Machine-learning estimates, not calculations

Task: estimate the ML-r2SCAN+rVV10 result for rhombohedral TlErS₂(0001) with an orthorhombic BaCl₂(001) overlayer.
Answer: interface separation energy 0.21 J m-2

Q: What does ML-r2SCAN+rVV10 give for cubic V₃Ge(111) with a tetragonal TaO₂(100) overlayer?
A: The interface separation energy is 2.27 J m-2.

Q: What does ML-r2SCAN+rVV10 give for B2 TiTc(110) with a body-centered tetragonal In(101) overlayer?
A: The interface separation energy is 2.86 J m-2.

Task: estimate the ML-r2SCAN+rVV10 result for cubic CoGa(111) with a cubic YZn(110) overlayer.
Answer: interface separation energy 3.68 J m-2

Task: estimate the ML-r2SCAN+rVV10 result for a Rh(001)/ZnTiO₃(101̄4) stack (remark: this method failed a lab check: a work of adhesion's change between two substrates).
Answer: work of interfacial separation per unit area 1.57 J m-2

Q: What does ML-r2SCAN+rVV10 give for orthorhombic CsS(101) with a hexagonal AlN(112̄0) overlayer?
A: The interface separation energy is 0.64 J m-2.

Task: estimate the ML-r2SCAN+rVV10 result for rhombohedral Sr₂NBr(0001) with a hexagonal MnTe(0001) overlayer.
Answer: interface separation energy 0.96 J m-2

Q: What does ML-r2SCAN+rVV10 give for orthorhombic PdGe(101) with a hexagonal Sr(101̄0) overlayer?
A: The interface separation energy is 2.17 J m-2.

Q: What does ML-r2SCAN+rVV10 give for aragonite-type LaBO₃(011) with an orthorhombic Ti₃B₄(001) overlayer (remark: this method failed a lab check: work of separation)?
A: The interface separation energy is 1.28 J m-2.

Task: estimate the ML-r2SCAN+rVV10 result for C2/m Ti8Se3(20-1) on P63/mmc VP(10-10).
Answer: interface separation energy 4.24 J m-2

Q: What does ML-r2SCAN+rVV10 give for cubic CsF(110) with a fcc Pt(100) overlayer (remark: this method failed a lab check: work of separation)?
A: The interface separation energy is 0.61 J m-2.

Task: estimate the ML-r2SCAN+rVV10 result for hexagonal SrP(101̄0) with a fcc Au(110) overlayer (remark: this method failed a lab check: work of separation).
Answer: interface separation energy 2.1 J m-2

Q: What does ML-r2SCAN+rVV10 give for tetragonal YSi₂(001) with a β′-TaRu(101) overlayer?
A: The interface separation energy is 3.51 J m-2.

Task: estimate the ML-r2SCAN+rVV10 result for a Ca(001)/LaAlO₃(112̄0) stack (remark: this method failed a lab check: a work of adhesion's change between two substrates).
Answer: work of interfacial separation per unit area 1.11 J m-2

Task: estimate the ML-r2SCAN+rVV10 result for tetragonal ZnGa₂Se₄(001) with a tetragonal BiOCl(001) overlayer.
Answer: interface separation energy 0.52 J m-2

Task: estimate the ML-r2SCAN+rVV10 result for I4/mmm NbGa3(112) on Fm-3m Ir(100).
Answer: interface separation energy 4.77 J m-2

Q: What does ML-r2SCAN+rVV10 give for monoclinic PbTi₃O₇(100) with a fcc Ni(110) overlayer (remark: this method failed a lab check: work of separation)?
A: The interface separation energy is 1.25 J m-2.

Task: estimate the ML-r2SCAN+rVV10 result for trigonal SnS₂(0001) with a trigonal HfTe₂(0001) overlayer (remark: this method failed a lab check: work of separation).
Answer: interface separation energy 0.21 J m-2

Task: estimate the ML-r2SCAN+rVV10 result for tetragonal ZrO₂(100) with a hexagonal ZrB₂(101̄1) overlayer (remark: this method failed a lab check: work of separation).
Answer: interface separation energy 1.79 J m-2

Q: What does ML-r2SCAN+rVV10 give for hexagonal NbB₂(0001) with a C15 YRh₂(111) overlayer?
A: The interface separation energy is 4.88 J m-2.

Task: estimate the ML-r2SCAN+rVV10 result for trigonal CdAs₂O₆(101̄1) with a zircon-type ZrSiO₄(100) overlayer.
Answer: interface separation energy 0.82 J m-2

Q: What does ML-r2SCAN+rVV10 give for a Be(0001)/Sr-terminated SrHfO₃(101) stack (remark: this method failed a lab check: a work of adhesion's change between two substrates)?
A: The work of interfacial separation per unit area is 1.25 J m-2.

Q: What does ML-r2SCAN+rVV10 give for rhombohedral Bi₄Se₃(0001) with a β-Ta₂N(101̄0) overlayer?
A: The interface separation energy is 2.25 J m-2.

Task: estimate the ML-r2SCAN+rVV10 result for cubic BP(100) with a cubic KCl(100) overlayer.
Answer: interface separation energy 0.2 J m-2

Q: What does ML-r2SCAN+rVV10 give for cubic SrTiO₃(110) with a rhombohedral KLuS₂(101̄4) overlayer?
A: The interface separation energy is 0.75 J m-2.

Q: What does ML-r2SCAN+rVV10 give for Fm-3m MgS(100) on Immm LiC(011)?
A: The interface separation energy is 0.72 J m-2.

Q: What does ML-r2SCAN+rVV10 give for rhombohedral MgPdF₆(011̄2) with a TaN(112̄0) [P6̄m2] overlayer (remark: this method failed a lab check: work of separation)?
A: The interface separation energy is 4.94 J m-2.

Task: estimate the ML-r2SCAN+rVV10 result for cubic HfC(100) with a β-Mn-type Mo₃Al₂C(100) overlayer.
Answer: interface separation energy 3.43 J m-2

Task: estimate the ML-r2SCAN+rVV10 result for an Ir(001)/TiAl-terminated Ti₃AlN(111) stack (remark: this method has passed no lab check, and failed one on pairs that react).
Answer: work of interfacial separation per unit area 6.53 J m-2

Task: estimate the ML-r2SCAN+rVV10 result for rhombohedral KNdTe₂(0001) with a hexagonal NbN(101̄0) overlayer (remark: this method failed a lab check: work of separation).
Answer: interface separation energy 0.43 J m-2

Q: What does ML-r2SCAN+rVV10 give for rhombohedral Bi₂Se₃(0001) with a tetragonal TaO₂(110) overlayer (remark: this method failed a lab check: work of separation)?
A: The interface separation energy is 0.62 J m-2.

Task: estimate the ML-r2SCAN+rVV10 result for tetragonal ZrO₂(001) with a trigonal Ti₆O(0001) overlayer (remark: this method failed a lab check: work of separation).
Answer: interface separation energy 3.32 J m-2